## junction between Al0.875Ga0.125As0.75Sb0.25 and In0.875Ga0.125As0.8125P0.1875, strained to InP (001)
ML-HSE06+SOC results
remark: this method failed a lab check
E_v(Al0.875Ga0.125As0.75Sb0.25) - E_v(In0.875Ga0.125As0.8125P0.1875): -0.1 eV

## junction between InxGa1−xSb (x = 0.1875) and InxGa1−xSb (x = 0.125), strained to GaSb (110)
ML-HSE06+SOC results
remark: this method failed a lab check
E_v(In0.1875Ga0.8125Sb) - E_v(In0.125Ga0.875Sb): 0.0 eV